Calculated results with some random noise added

Formula; Space group; System; Theory; Migration barrier (in all three dimensions) [eV]
zinc blende ZnTe; F-43m; silicon hopping between interstitial positions, charge state +2; approximate r2SCAN; 0.98